Estimates, from a fitted model

For each compound: ML-estimated hardness [GPa]; ML-estimated melting temperature T_m [K]; ML-estimated average atomic volume [Å³]; ML-estimated bulk modulus B [GPa]
Pd0.1Pt0.9Sb0.57Bi1.35 = 4.93 1062 24.3 118
AlB2Mo2Ti = 11.9 2250 11.83 228
Zr2Zn4GePd2 = 6.2 1444 16.18 126
PdB2 = 15.4 1645 9.31 225
sodium hexafluoroindate (Na3InF6) = 1.69 1207 13.57 41.8
HfZrMoTiCrC5 = 23.5 2635 11.02 250
trigonal In0.99Pd0.0736Ba0.0064Se2 [P-3m1, #164] = 1.39 1029 26.9 28.3
FePdCu = 2.61 1336 13.07 154
Co1.82Rh0.18 = 1.98 1663 11.43 189
Ti0.5Ta0.5C = 28.8 3563 10.63 293
Fe2Cu3HgAsS7 = 2.40 1026 19.21 70
Ti0.19Ta0.81C = 27.5 3832 10.82 328
HfZrMoC3 = 21.1 3068 11.83 255
gallium vanadate (GaVO4) = 8.2 1305 11.91 111
cubic Ag0.03Bi0.918As0.102Pd0.96Pt0.02Se0.94S0.02 [P213, #198] = 3.00 999 22.0 84
BaIr4Sb10Sn2 = 5.3 1398 24.4 106
Zr0.05Hf4.95Ge4 = 6.9 2271 18.45 142
ZnP = 5.2 1174 17.48 80
ErFe4Si12 = 10.5 1534 13.46 156
Yb2Zn11 = 3.56 1011 17.32 75
rhombohedral Nb3.4Co9.6 [R-3m, #166] = 9.8 1653 12.28 224
NiC2Mo = 15.4 1851 9.50 272
CoNiGe = 4.59 1244 11.70 185
orthorhombic silver arsenide (Ag3As) [Pmm2, #25] = 1.59 911 17.63 85
Ta0.08V0.92N = 15.7 2486 9.10 282
Fe0.99Co0.01P = 7.9 1549 11.72 186
Nd10Gd6WO27 = 7.0 2305 15.13 140
CuHgS3Sb = 1.42 825 22.0 40.4
rhombohedral Li8SbSi2 [R-3m, #166] = 3.33 1146 16.53 31.4
Sb0.0677Mn0.609Fe0.29Ga0.3333 = 5.6 1297 13.76 101
monoclinic GeAs2O5 [C2/c, #15] = 2.93 804 15.03 25.2
Pd0.96Pt0.02Bi1.02Ag0.03Se0.94Te0.003S0.017 = 2.77 991 22.3 82